La3Ga2Cu9Pd4 [Cmmm] | ML-r²SCAN | G: 40.7 GPa